Machine-learning estimates, not calculations

polar orthorhombic HfO2, first-neighbour pair formed by one Ti atom in place of a host Hf atom and one Na atom in place of a host Hf atom; ML-estimated HSE06 (remark: shallow levels aren't counted); E(-3/-4) − E_VBM: 4.46 eV